According to ML-DFT-r2SCAN, largely disordered W3Ti on amorphous HfO2 (remark: a learned potential made the glass) has a W_sep (unrelaxed) of 3.5 J/m^2. According to ML-DFT-r2SCAN, a W3Mo gate electrode on a-ZrO2 (remark: a learned potential made the glass) has a W_sep (unrelaxed) of 3.1 J/m^2. At the ML-DFT-r2SCAN level, a crystalline VC gate electrode on a-Al2O3 (remark: a learned potential made the glass) shows a W_sep (unrelaxed) of 0.8 J/m^2. At the ML-DFT-r2SCAN level, a Nb3Ni gate electrode on a-Al2O3, interfacial oxygen 4.5 nm⁻² (remark: a learned potential made the glass) shows a W_sep (unrelaxed) of 2.4 J/m^2. According to ML-DFT-r2SCAN, crystalline Nb3MoN4 on amorphous ZrO2 with 2 O/nm² between them (remark: a learned potential made the glass) has a W_sep (unrelaxed) of 3.8 J/m^2. At the ML-DFT-r2SCAN level, a crystalline Ta3Ru gate electrode on a-Al2O3, interfacial oxygen 7 nm⁻² (remark: a learned potential made the glass) shows a W_sep (unrelaxed) of 2.0 J/m^2. According to ML-DFT-r2SCAN, a Mo3W gate electrode on a-HfO2 (remark: a learned potential made the glass) has a W_sep (unrelaxed) of 2.8 J/m^2. According to ML-DFT-r2SCAN, a crystalline VN gate electrode on a-Al2O3 (remark: a learned potential made the glass) has a W_sep (unrelaxed) of 1.3 J/m^2. At the ML-DFT-r2SCAN level, a crystalline HfTiN2 gate electrode on a-ZrO2 (remark: a learned potential made the glass) shows a W_sep (unrelaxed) of 2.6 J/m^2. According to ML-DFT-r2SCAN, a crystalline TiVC2 gate electrode on a-ZrO2 (remark: a learned potential made the glass) has a W_sep (unrelaxed) of 1.5 J/m^2. At the ML-DFT-r2SCAN level, VSc on amorphous SiO2 (remark: a learned potential made the glass) shows a W_sep (unrelaxed) of 3.4 J/m^2. At the ML-DFT-r2SCAN level, W3Al on amorphous Al2O3 (remark: a learned potential made the glass) shows a W_sep (unrelaxed) of 2.0 J/m^2. According to ML-DFT-r2SCAN, a Ba3Ag gate electrode on a-HfO2 (remark: a learned potential made the glass) has a W_sep (unrelaxed) of 2.3 J/m^2. At the ML-DFT-r2SCAN level, MgTi on amorphous HfO2 with 7 O/nm² between them (remark: a learned potential made the glass) shows a W_sep (unrelaxed) of 3.3 J/m^2. According to ML-DFT-r2SCAN, a Pt3Sr gate electrode on a-ZrO2, interfacial oxygen 4.5 nm⁻² (remark: a learned potential made the glass) has a W_sep (unrelaxed) of 2.9 J/m^2. According to ML-DFT-r2SCAN, Co3Ir on amorphous HfO2 (remark: a learned potential made the glass) has a W_sep (unrelaxed) of 2.2 J/m^2.